ML estimates for materials that may not exist (not simulated directly).

ML-r2SCAN run on Sc2Cu5Mn3 in Ibam finished: predicted bandgap energy = 0.00 eV
ML-r2SCAN run on La15Mg6Zn8Ga4Sn3 in I4/mcm finished: predicted bandgap energy = 0.00 eV